Neural-network predictions for possibly hypothetical materials (not simulated directly)

With ML-HSE06+SOC, we obtain for the ZnSTe (Te fraction 0.25)/InAsP (P fraction 0.875) heterojunction, coherently strained to (001)-oriented In0.125Al0.875As (remark: this method failed a lab check) a conduction band step from ZnS0.75Te0.25 to InAs0.125P0.875 of -0.43 eV.

Calculations on a-Te51Se49 (at.%) with ML-r²SCAN with HSE06's shift (remark: a learned potential made the glass; this method failed a lab check) yield an estimated optical gap E_opt from Tauc extrapolation of 0.70 eV.

With ML-DFT-r2SCAN, we obtain for trigonal SrSnGe (P3m1) a bulk modulus B of 42.9 GPa.

With ML-DFT-r2SCAN, we obtain for 6H-SiC(0001) covered by Y2Au a specific interfacial energy of 1.28 J/m².

Calculations on Fm-3m HfO2(111) on I4/mmm SnF4(001) with ML-r²SCAN+rVV10 with HSE06 band edges yield a valence band step from SnF4 to HfO2 of 4.19 eV.

Calculations on orthorhombic Zr3SnMo2O13 (Pnma) with ML-GW (G0W0 from r²SCAN) yield an estimated E_gap of 3.80 eV.

With ML-r²SCAN+rVV10, we obtain for monoclinic Rb6Dy4P21ICl14 (C2/m) (remark: without LO-TO splitting) a top zone-centre optical mode of 536 cm⁻¹.

With ML-DFT-r2SCAN, we obtain for tetragonal LuMn4Ga8 (I4/mmm) an E_f of -0.26 eV atom⁻¹.

Calculations on a dilute solid solution of manganese in A15 tungsten with ML-DFT-r2SCAN yield an E_sol relative to the pure solute element of 0.48 eV.

Calculations on BaSe2O7 (P-1) with ML-DFT-r2SCAN yield a static dielectric constant of 6.8.

With ML-DFT-r2SCAN, we obtain for a (103) slab of tetragonal CaLa2Co2ThO8 (P4/mmm) a VBM depth below vacuum of 4.19 eV.

Calculations on Ca4HfTi5W2O22 (P-1) with ML-DFT-HSE06 yield an estimated E_gap of 4.29 eV.

Calculations on amorphous Fe72Zr28 oxide with ML-r²SCAN with HSE06's shift (remark: a learned potential made the glass; this method failed a lab check) yield an estimated optical gap E_opt from Tauc extrapolation of 4.03 eV.

Calculations on a-W30N35O14H21 (at.%, density 2.550 g/cm³) with ML-DFT-r2SCAN (remark: a learned potential made the glass) yield a total dielectric constant (electronic + ionic) of 13.5.

With ML-r²SCAN+rVV10, we obtain for a neutral S vacancy in Li2CdSnS4 (C2221) (S-rich) a formation energy E_f of 1.88 eV.

With ML-DFT-r2SCAN, we obtain for trigonal Ti12Si2Sn3Ge (P3_121) a plasma frequency ωp of 1.92 eV.

With ML-DFT-r2SCAN, we obtain for cubic VPtPd (F-43m) an E_f of -0.41 eV atom⁻¹.

Calculations on orthorhombic WCo5Pt6 (Cmmm) with ML-DFT-r2SCAN yield a plasma frequency ωp of 4.15 eV.

Calculations on tetragonal La2SbN (I-42d) (at 300 K) with ML-r²SCAN+rVV10 yield a lattice contribution to thermal conductivity in the isotopically pure limit of 3.3 W/m-K.

With ML-DFT-r2SCAN, we obtain for C7H8KNO3 (P312) a high-frequency dielectric constant ε∞ of 2.53.

With ML-r²SCAN+rVV10 with HSE06 band edges, we obtain for Sn(100) in contact with HfSiO4(100) an n-type Schottky barrier of 2.50 eV.

With ML-DFT-r2SCAN, we obtain for a-(SrO)0.733(GeO2)0.156(Y2O3)0.061(Al2O3)0.05 (remark: a learned potential made the glass) a total dielectric constant (electronic + ionic) of 13.0.

Calculations on TiAl4V3N4 (P4/nmm) with ML-DFT-r2SCAN yield a plasma frequency ωp of 3.07 eV.

With ML-DFT-r2SCAN, we obtain for a (011) slab of monoclinic Er2Pt9Ir3 (C2/c) an E_surf of 1.95 J/m².